Estimates, from a fitted model

Columns: ML-estimated workfunction [eV]; ML-estimated microhardness [GPa]; ML-estimated average atomic volume [Å³]
Ba2Ni3: 2.3 2.11 26
SiZr3: 3.6 9.5 20
Gd2MgSn2 (P4/mbm, No. 127): 3.7 2.95 27
TlSb0.7Te2Bi0.3: 4.8 0.472 33
Mn(NdTe2)2: 4.4 1.76 31
Kr0.92Re0.08: 3.9 0.51 42
Si0.16Ge0.84: 4.9 7.6 22
BeBi2O4: 5.0 4.15 14.3